crystal & space group & system & method & remark & result \\
\hline
Ca$_{4}$YAsS$_{4}$ & No. 71 & point defect $\mathrm{As_{i}}$ & ML-HSE06 & further charges may be stable & (0/+) thermodynamic transition level above the valence band edge 0.48 eV \\
Sc$_{2}$AsSe & No. 123 & - & ML-r2SCAN+rVV10 & - & ΔE$_{f}$ -1.78 eV atom⁻¹ \\
CoAl(110) on top of wurtzite-structured ZnO(10$\bar{1}$0) & - & - & ML-r2SCAN+rVV10 & this method failed a lab check & interfacial cleavage energy 1.80 J/m² \\
In0.125Al0.3125Ga0.5625As0.375P0.625/Al0.875Ga0.125As on InP(001) & - & - & ML-HSE06+SOC & this method failed a lab check & VBO (In$_{0.125}$Al$_{0.3125}$Ga$_{0.5625}$As$_{0.375}$P$_{0.625}$ − Al$_{0.875}$Ga$_{0.125}$As) 0.16 eV \\
CaAg$_{2}$WS$_{4}$ & No. 143 & - & ML-r2SCANh & - & ΔE$_{f}$ -0.90 eV atom⁻¹ \\
BaCu2GeS4 & P3121 & La on Cu's site, in the growth that favours it most & ML-r2SCAN with HSE06 band edges & further charges may be stable & E$_{form}$ (E$_{F}$ at midgap) 3.25 eV \\
Si0.75Ge0.125Sn0.125/Si on Si0.875Ge0.125(001) & - & - & ML-HSE06+SOC & this method failed a lab check & CBO (Si − Si$_{0.75}$Ge$_{0.125}$Sn$_{0.125}$) -0.07 eV \\
Sr$_{2}$VN$_{3}$ & No. 15 & point defect $\mathrm{Te_{V}}$, at the allowed chemical potentials that minimize its formation energy & ML-r2SCAN with HSE06 band edges & further charges may be stable & E$_{form}$ (E$_{F}$ at midgap) 3.33 eV \\
LiCuSb$_{2}$Te$_{4}$ & No. 160 & - & ML-r2SCAN & - & average LTC at 300 K excluding isotope scattering, from r2SCAN Boltzmann transport calculations 0.85 W/m·K \\
HfSn$_{3}$S$_{2}$O$_{6}$ & No. 2 & - & ML-r2SCAN and r2SCAN+rVV10 & - & electronic part of the relative permittivity (ε$_{el}$) 5.32 \\
Te$_{3}$As$_{4}$ & No. 43 & (010) facet, from the bulk band edges & ML-HSE06 & - & VBM depth below vacuum 4.92 eV \\
ordered Sr$_{0.5}$Ca$_{0.5}$Te & No. 225 & - & ML-r2SCAN and r2SCAN+rVV10 & - & static k value 11.0 \\
gallogermanate iodide sodalite (Na$_{4}$Ga$_{3}$Ge$_{3}$O$_{12}$I) & - & - & ML-r2SCAN & - & static k value 5.58 \\
Nd$_{15}$Sb$_{2}$P$_{3}$O$_{35}$ & No. 7 & - & ML-r2SCAN & - & bulk modulus B 121 GPa \\
In$_{0.75}$Ga$_{0.25}$As$_{0.8125}$Sb$_{0.1875}$/In$_{0.875}$Al$_{0.125}$As$_{0.75}$Sb$_{0.25}$ interface on a (001) GaAs substrate & - & - & ML-HSE06+SOC & this method failed a lab check & VBO (In$_{0.75}$Ga$_{0.25}$As$_{0.8125}$Sb$_{0.1875}$ − In$_{0.875}$Al$_{0.125}$As$_{0.75}$Sb$_{0.25}$) -0.06 eV \\
HoNiAu & No. 189 & (10$\bar{1}$0) facet & ML-r2SCAN & - & workfunction 3.61 eV \\
Mg6TeO5 & C2/m & Te vacancy, in the growth that favours it most & ML-r2SCAN with HSE06 band edges & further charges may be stable & E$_{form}$ (E$_{F}$ at midgap) 0.35 eV \\
GdSi/CdSe(10$\bar{1}$0) & - & - & ML-r2SCAN & - & energy per unit interface area -0.93 J/m² \\
Fr3Cs9Co4F24 & Fmmm & - & ML-HSE06 & - & estimated E$_{g}$ 3.80 eV \\
Pb$_{0.5}$Sr$_{0.5}$HfO$_{3}$/BiScO$_{3}$ interface on a (001) LaScO$_{3}$ substrate & - & - & an ML model of a dielectric-dependent hybrid+SOC & this method failed a lab check & VBO (Sr$_{0.5}$Pb$_{0.5}$HfO$_{3}$ − BiScO$_{3}$) 0.04 eV \\
Sr5TeS4 & C2/m & (010) surface, from the bulk band edges & ML-r2SCAN+rVV10 & - & VBM depth below vacuum 4.35 eV \\
V(110) on top of berlinite-structured GaPO$_{4}$(01$\bar{1}$2) & - & - & ML-r2SCAN+rVV10 with HSE06 band edges & - & n-type Schottky barrier 2.31 eV \\
ordered Mg$_{0.2}$Cd$_{0.8}$O & No. 155 & - & ML-r2SCAN & - & bulk modulus B 143 GPa \\
CaAs & No. 189 & point defect $\mathrm{B_{As}}$, at the allowed chemical potentials that minimize its formation energy & ML-r2SCAN+rVV10 with HSE06 band edges & further charges may be stable & E$_{form}$ (E$_{F}$ at midgap) 3.52 eV \\